LuScO3 (R3c) by ML-r2SCAN+rVV10 → cohesive energy E_c 7.35 eV/atom
Mg2GaNiLa (No. 129) by ML-r2SCAN meta-GGA → cohesive energy E_c 3.29 eV/atom
In5Mg3SiF15 (No. 2) by ML-r2SCAN+rVV10 → cohesive energy E_c 4.45 eV/atom
Ga4Ca5 (No. 200) by ML-r2SCAN meta-GGA → cohesive energy E_c 2.86 eV/atom
Hg4Cu3Mg2Y3Sr3Se15 (No. 12) by ML-r2SCAN+rVV10 → cohesive energy E_c 3.91 eV/atom
NMo2In5 (Immm) by ML-r2SCAN meta-GGA → cohesive energy E_c 3.53 eV/atom
AgLaO3 (No. 10) by ML-r2SCAN meta-GGA → cohesive energy E_c 5.03 eV/atom
PbPtPr (No. 216) by ML-r2SCAN meta-GGA → cohesive energy E_c 5.07 eV/atom
Zr5As3N (No. 193) by ML-r2SCAN meta-GGA → cohesive energy E_c 5.98 eV/atom
SrSnTe2 (R3c) by ML-r2SCAN meta-GGA → cohesive energy E_c 3.51 eV/atom
Ge28H40N2 (No. 2) by ML-r2SCAN+rVV10 → cohesive energy E_c 3.14 eV/atom
Ru2IrNi2FeTi2 (No. 15) by ML-r2SCAN meta-GGA → cohesive energy E_c 5.79 eV/atom